Estimated by a model fitted to DFT

monoclinic ZrO2 (P21/c), Si on Zr's site next to interstitial Co
functional: ML-HSE06
binding energy (positive if they attract) (Si_Zr(-1) + Co_i(0) → Si_Zr–Co_i(-1)): 1.25 eV